BBiH$_{4}$ (P3$_{1}$, #144), (10$\bar{1}$0) surface
functional: ML-r2SCAN+rVV10
surface energy γ: 0.17 J/m2

LiFeTe$_{2}$ (I4$_{1}$/amd, #141), (1 1 2) surface
functional: ML-r2SCAN+rVV10
surface energy γ: 0.38 J/m2

Al$_{4}$HfOs (C2/m, #12), (1 1 $\bar{2}$) surface
functional: ML-DFT (r2SCAN)
surface energy γ: 1.66 J/m2

AgMg4BiTe3 (P-3m1), (10-15) surface
functional: ML-r2SCAN+rVV10
surface energy γ: 0.44 J/m2

Hf$_{8}$Si$_{3}$N$_{10}$ (R3m, #160), (0001) surface
functional: ML-DFT (r2SCAN)
surface energy γ: 0.71 J/m2

In2Ga3O6N (Imm2), (010) surface
functional: ML-DFT (r2SCAN)
surface energy γ: 1.29 J/m2

Zr$_{4}$WSe$_{7}$O$_{32}$ (P1, #1), (3 $\bar{1}$ 4) surface
functional: ML-DFT (r2SCAN)
surface energy γ: 0.55 J/m2

Fe$_{2}$Pt$_{3}$ (Fdd2, #43), (1 1 0) surface
functional: ML-DFT (r2SCAN)
surface energy γ: 1.84 J/m2

Ba2Sb2Se5 (P21), (001) surface
functional: ML-DFT (r2SCAN)
surface energy γ: 0.27 J/m2

Ta$_{6}$Co$_{6}$Al (R$\bar{3}$m, #166), (01$\bar{1}$2) surface
functional: ML-DFT (r2SCAN)
surface energy γ: 2.92 J/m2

CdPTe$_{3}$ (Pnma, #62), (0 1 2) surface
functional: ML-DFT (r2SCAN)
surface energy γ: 0.15 J/m2

La$_{8}$Y$_{2}$Mo$_{4}$N$_{15}$ (Pmmm, #47), (1 1 1) surface
functional: ML-DFT (r2SCAN)
surface energy γ: 1.22 J/m2

ScHf3 (Pm-3m), (211) surface
functional: ML-DFT (r2SCAN)
surface energy γ: 1.83 J/m2

Sb$_{6}$PtZn (Pm$\bar{3}$, #200), (2 2 1) surface
functional: ML-DFT (r2SCAN)
surface energy γ: 0.48 J/m2

PtMg$_{2}$ (P4/mmm, #123), (1 0 1) surface
functional: ML-DFT (r2SCAN)
surface energy γ: 1.16 J/m2

VWRu$_{2}$ (Fm$\bar{3}$m, #225), (1 1 0) surface
functional: ML-DFT (r2SCAN)
surface energy γ: 2.42 J/m2